At the ML-r2SCAN meta-GGA level, MnPdRhSe₄ in Cm shows a bulk modulus of 69 GPa.
At the ML-r2SCAN+rVV10 level, Zn2CdSb6 in P-3m1 shows a bulk modulus of 48.2 GPa.